{"compound": "Cr5AgO8", "space_group": "F-43m", "method": "ML-DFT-r2SCAN", "energy of the lowest non-ferromagnetic order relative to the ferromagnetic state [meV per magnetic atom]": -12}
{"compound": "Rh4NiO3", "space_group": "P2_1/m", "method": "ML-DFT-r2SCAN", "energy of the lowest non-ferromagnetic order relative to the ferromagnetic state [meV per magnetic atom]": -8}
{"compound": "CaMgMn2O3", "space_group": "Amm2", "method": "ML-DFT-r2SCAN", "energy of the lowest non-ferromagnetic order relative to the ferromagnetic state [meV per magnetic atom]": -165}
{"compound": "Gd3LuO6", "space_group": "Cmc2_1", "method": "ML-r2SCAN+rVV10", "energy of the lowest non-ferromagnetic order relative to the ferromagnetic state [meV per magnetic atom]": -3}
{"compound": "BaV", "space_group": "R-3m", "method": "ML-DFT-r2SCAN", "energy of the lowest non-ferromagnetic order relative to the ferromagnetic state [meV per magnetic atom]": -10}
{"compound": "Bi2CuO4", "space_group": "P2_1/c", "method": "ML-r2SCAN+U", "energy of the lowest non-ferromagnetic order relative to the ferromagnetic state [meV per magnetic atom]": -7}
{"compound": "Ca7Zn8NiO16", "space_group": "Amm2", "method": "ML-r2SCAN+U", "energy of the lowest non-ferromagnetic order relative to the ferromagnetic state [meV per magnetic atom]": -2}
{"compound": "CsAgMnCl6", "space_group": "P312", "method": "ML-r2SCAN+U+rVV10", "energy of the lowest non-ferromagnetic order relative to the ferromagnetic state [meV per magnetic atom]": 0}